Machine-learning estimates, not calculations

bixbyite In2O3 in Ia-3, one Sn atom in place of a host In atom next to In at an interstitial site
functional: ML-HSE06
remark: shallow levels aren't counted
thermodynamic +4/+2 level above the valence band: 2.02 eV

rutile TiO2, interstitial Co next to interstitial Li
functional: ML-estimated HSE06
remark: shallow levels aren't counted
+3/+2 level, VBM-referenced: 2.22 eV

cubic Sc2O3 in Ia-3, C on Sc's site next to Lu on Sc's site
functional: ML-predicted HSE06
remark: shallow levels aren't counted
thermodynamic -1/-3 level above the valence band: 4.79 eV

monoclinic HfO2, Te occupying one O site with a single B atom replacing Hf as its nearest neighbour
functional: ML-estimated HSE06
remark: shallow levels aren't counted
location of ε(-1/-3) above the valence band edge: 5.41 eV

diamond cubic Si in Fd-3m, complex of a P atom occupying a Si site and a Fe_i interstitial
functional: ML-predicted HSE06
remark: shallow levels aren't counted
position of the +1/0 level above the VBM: 1.12 eV

zinc-blende ZnSe, Si on Zn's site next to interstitial Se
functional: ML-HSE06
remark: shallow levels aren't counted
E(+2/0) − E_VBM: 1.69 eV

4H-SiC, complex of B at a Si site and O substituting for Si
functional: surrogate HSE06
remark: shallow levels aren't counted
thermodynamic +1/0 level above the valence band: 1.2 eV

β-Si3N4 in P63/m, 1NN complex of interstitial Na with Si at a site normally held by N
functional: ML-estimated HSE06
remark: shallow levels aren't counted
ε(0/-2) − E_V: 5.05 eV

Cu2O in Pn-3m, first-neighbour pair formed by an empty O lattice site and the Ca_Cu substitutional defect
functional: ML-HSE06
remark: shallow levels aren't counted
ε(+1/-1) referenced to the valence band edge: 1.66 eV

β-Ga2O3 in C2/m, Mo_Ga-H_i complex
functional: ML-HSE06
remark: shallow levels aren't counted
energy of the +3/+2 transition above the valence band top: 1.67 eV

InGaZnO4 in P2/m, Be on In's site next to interstitial Mn, an ordered alloy
functional: surrogate HSE06
remark: shallow levels aren't counted
transition level above valence band (+2/+1): 1.68 eV

wurtzite AlN in P63mc, I_N-Nb_Al pair
functional: ML-predicted HSE06
remark: shallow levels aren't counted
transition level for +3/+2 relative to the VBM: 2.35 eV

tetragonal rutile SnO2, Mn in place of one Sn atom paired with a Nb_Sn substitution
functional: ML-predicted HSE06
remark: shallow levels aren't counted
transition level above valence band (+3/+2): 0.06 eV

α-Al2O3, Zn substituting for Al as a nearest neighbour of a single Fe interstitial
functional: ML-predicted HSE06
remark: shallow levels aren't counted
E(+1/0) − E_VBM: 3.63 eV

bulk hexagonal BN, Ca at a B site paired with Si at a B site
functional: ML-HSE06
remark: shallow levels aren't counted
-1/-2 ionization level above the VBM: 4.52 eV

monoclinic ZrO2, Ba on Zr's site next to interstitial Be
functional: estimated HSE06
remark: shallow levels aren't counted
transition level above valence band (+2/0): 1.18 eV

hexagonal La2O3, N at an interstitial site adjacent to the C_i defect
functional: surrogate HSE06
remark: shallow levels aren't counted
thermodynamic charge transition level (+6/+5) from the valence band: 1.11 eV

antiferrodistortive SrTiO3, 1NN complex of Ag occupying one Ti site with B at a site normally held by Sr
functional: ML-HSE06
remark: shallow levels aren't counted
position of the 0/-2 level above the VBM: 1.32 eV

quartz-type GeO2, nearest-neighbor pair of a K_i interstitial and Si substituting for Ge
functional: ML-HSE06
remark: shallow levels aren't counted
position of the +1/-1 level above the VBM: 4.69 eV

diamond-cubic Ge in Fd-3m, Cu on Ge's site next to Zn on Ge's site
functional: ML-estimated HSE06
remark: shallow levels aren't counted
ε(-2/-3) − E_V: 0.43 eV

Hf0.5Zr0.5O2 in hafnia's polar orthorhombic form, with Hf and Zr in alternate (001) planes, In on Hf's site next to interstitial O
functional: ML-estimated HSE06
remark: shallow levels aren't counted
ε(-3/-5) − E_V: 5.58 eV

zinc-blende GaAs in F-43m, La on Ga's site next to O on As's site
functional: surrogate HSE06
remark: shallow levels aren't counted
transition level above valence band (+1/-1): 0.89 eV

alpha-quartz SiO2 in P3221, complex of interstitial Cu and interstitial Fe
functional: ML-estimated HSE06
remark: shallow levels aren't counted
thermodynamic charge transition level (0/-1) from the valence band: 5.74 eV

2H-MoS2, Ti at a site normally held by Mo and substitutional In on the Mo site side by side
functional: ML-predicted HSE06
remark: shallow levels aren't counted
energy of the -1/-2 transition above the valence band top: 0.4 eV